Estimated by a model fitted to DFT

formula & method & remark & result \\
\hline
film of cubic AlAs(100) on cubic RbF(100) & estimated r2SCAN+rVV10 & - & separation work 0.91 J/m² \\
film of cubic ScAuSn(110) on cubic BP(110) & estimated r2SCAN+rVV10 & - & separation work 1.9 J/m² \\
GaN(11$\bar{2}$0)/Zn(0001) interface & estimated r2SCAN+rVV10 & this method failed its lab check & ideal work of separation (W$_{sep}$) 1.31 J/m² \\
Ti$_2$N(110)/Re(0001) interface & estimated r2SCAN+rVV10 & this method has passed no lab check, and failed one on pairs that react & ideal work of separation (W$_{sep}$) 3.8 J/m² \\
film of cubic TaIr$_3$(110) on tetragonal ZnSiAs$_2$(110) & estimated r2SCAN+rVV10 & this method failed a lab check: work of separation & separation work 3.66 J/m² \\
film of rhombohedral LaAlO$_3$(11$\bar{2}$0) on orthorhombic Ca$_2$Ga$_2$O$_5$(010) & estimated r2SCAN+rVV10 & - & separation work 2.91 J/m² \\
film of orthorhombic LaRh(010) on A-type Nd$_2$O$_3$(0001) & estimated r2SCAN+rVV10 & this method failed a lab check: work of separation & separation work 0.88 J/m² \\
film of trigonal HfS$_2$(0001) on PbFCl-type BaHBr(001) & estimated r2SCAN+rVV10 & - & separation work 0.27 J/m² \\
film of orthorhombic Ru$_5$Si$_3$(100) on orthorhombic Ag$_3$Sn(021) & estimated r2SCAN+rVV10 & - & separation work 2.7 J/m² \\
film of hexagonal Hf$_5$Si$_3$(10$\bar{1}$1) on TiSi$_2$(111) (Fddd) & estimated r2SCAN+rVV10 & - & separation work 3.39 J/m² \\
film of cubic CoSi$_2$(110) on orthorhombic Y$_3$TaO$_7$(100) & estimated r2SCAN+rVV10 & this method failed a lab check: work of separation & separation work 1.21 J/m² \\
Fm-3m PbS(111) on P-3m1 SrZn2As2(0001) & estimated r2SCAN+rVV10 & - & separation work 0.63 J/m² \\
film of rock-salt ThSe(100) on chalcopyrite CuInTe$_2$(001) & estimated r2SCAN+rVV10 & this method failed a lab check: work of separation & separation work 1.25 J/m² \\
Fm-3m LaN(100) on P63/mmc MoS2(0001) & estimated r2SCAN+rVV10 & - & separation work 0.68 J/m² \\
film of fcc Ag(110) on tetragonal Cu$_2$CdSiTe$_4$(110) & estimated r2SCAN+rVV10 & this method failed a lab check: work of separation & separation work 1.17 J/m² \\
film of hexagonal WB$_2$(0001) on zircon-type CaCrO$_4$(110) & estimated r2SCAN+rVV10 & this method failed a lab check: work of separation & separation work 2.88 J/m² \\